Estimated by a model fitted to DFT

Crystal & Symmetry & System & Method & Result \\
\hline
tetragonal STO & - & Ga$_\text{Ti}$–P$_\text{Ti}$ complex & surrogate hybrid DFT (HSE06) & pair binding energy for Ga$_\text{Ti}^{•}$ + P$_\text{Ti}^{•}$ → (Ga$_\text{Ti}$–P$_\text{Ti}$)$^{••}$ (energy released on pairing) 0.18 eV \\
gallium nitride & - & Zr$_\text{Ga}$–F$_\text{i}$ complex & ML-hybrid DFT (HSE06) & pair binding energy for Fermi level at the conduction band minimum (energy released on pairing) 1.04 eV \\
polar orthorhombic hafnia & No. 29 & F$_\text{O}$–Nb$_\text{Hf}$ complex & surrogate hybrid DFT (HSE06) & pair binding energy for F$_\text{O}^{•}$ + Nb$_\text{Hf}^{•}$ → (F$_\text{O}$–Nb$_\text{Hf}$)$^{••}$ (energy released on pairing) -0.19 eV \\
monoclinic ZrO2 & P21/c & Be on Zr's site next to In on Zr's site & ML-predicted hybrid DFT (HSE06) & pair binding energy for Be$_\text{Zr}^{•}$ + In$_\text{Zr}^{×}$ → (Be$_\text{Zr}$–In$_\text{Zr}$)$^{•}$ (energy released on pairing) 1.15 eV \\
4H-silicon carbide & No. 186 & Ge at the C position adjacent to vanadium at the Si position & ML-estimated hybrid DFT (HSE06) & pair binding energy for Ge$_\text{C}^{×}$ + vanadium$_\text{Si}^{×}$ → (Ge$_\text{C}$–vanadium$_\text{Si}$)$^{×}$ (energy released on pairing) 0.56 eV \\
alpha-calcium fluoride & - & Ga$_\text{F}$–Ge$_\text{Ca}$ complex & ML-estimated hybrid DFT (HSE06) & pair binding energy for Ga$_\text{F}^{×}$ + Ge$_\text{Ca}^{×}$ → (Ga$_\text{F}$–Ge$_\text{Ca}$)$^{×}$ (energy released on pairing) 2.6 eV \\
zinc-blende ZnS & F-43m & Be on Zn's site next to interstitial Na & ML-hybrid DFT (HSE06) & pair binding energy for Be$_\text{Zn}^{×}$ + Na$_\text{i}^{•}$ → (Be$_\text{Zn}$–Na$_\text{i}$)$^{•}$ (energy released on pairing) 0.12 eV \\
sinoite (disilicon dinitride oxide) & - & In$_\text{Si}$–V$_\text{O}$ complex & surrogate hybrid DFT (HSE06) & pair binding energy for In$_\text{Si}$′ + V$_\text{O}^{••}$ → (In$_\text{Si}$–V$_\text{O}$)$^{•}$ (energy released on pairing) 3.1 eV \\
monoclinic gallium(III) oxide & - & C$_\text{Ga}$–Fe$_\text{i}$ complex & surrogate hybrid DFT (HSE06) & pair binding energy for C$_\text{Ga}^{•}$ + Fe$_\text{i}^{••}$ → (C$_\text{Ga}$–Fe$_\text{i}$)$^{•••}$ (energy released on pairing) 0.41 eV \\
bixbyite indium(III) oxide & No. 206 & As$_\text{O}$–Sb$_\text{In}$ complex & ML-predicted hybrid DFT (HSE06) & pair binding energy for As$_\text{O}^{•••}$ + Sb$_\text{In}^{••}$ → (As$_\text{O}$–Sb$_\text{In}$)$^{•••••}$ (energy released on pairing) -1.55 eV \\
β-Si3N4 & P63/m & La on Si's site next to Ti on Si's site & ML-predicted hybrid DFT (HSE06) & pair binding energy for Fermi level at the valence band maximum (energy released on pairing) 0.54 eV \\
IGZO & No. 10 & Si$_\text{Zn}$–V$_\text{Zn}$ complex, ordered arrangement of the alloy atoms & surrogate hybrid DFT (HSE06) & pair binding energy for neutral pair from neutral constituents (energy released on pairing) 5.39 eV \\
c-boron nitride & - & C$_\text{B}$–Sc$_\text{B}$ complex & surrogate hybrid DFT (HSE06) & pair binding energy for Fermi level in the middle of the gap (energy released on pairing) 0.32 eV \\
corundum (aluminum oxide) & - & I$_\text{O}$–Si$_\text{Al}$ complex & ML-hybrid DFT (HSE06) & pair binding energy for neutral pair from neutral constituents (energy released on pairing) 3.07 eV \\
indium phosphide & - & Al$_\text{In}$–F$_\text{i}$ complex & ML-estimated hybrid DFT (HSE06) & pair binding energy for Fermi level at the conduction band minimum (energy released on pairing) 0.19 eV \\
wurtzite beryllium oxide & - & C$_\text{Be}$–H$_\text{i}$ complex & ML-predicted hybrid DFT (HSE06) & pair binding energy for C$_\text{Be}^{×}$ + H$_\text{i}$′ → (C$_\text{Be}$–H$_\text{i}$)′ (energy released on pairing) 2.63 eV \\